PbMgBiCl [R-3m, No. 166] was studied in ML-r²SCAN+rVV10, where its effective hole mass equals 0.64 m₀.
Within ML-r²SCAN+U and HSE06, FeF3 [Pm-3m] is found to have a static dielectric constant κ of 7.8.
Within ML-r2SCAN, Tl<sub>2</sub>Ge<sub>3</sub> [P-3m1, No. 164] (remark: without LO-TO splitting) is found to have a highest optical phonon frequency at Γ of 225 cm^-1.
the Sr<sub>2</sub>Pd<sub>4</sub>ZnSi<sub>3</sub> (112) surface [P-4m2, No. 115] was studied in ML-r2SCAN, where its work function equals 3.53 eV.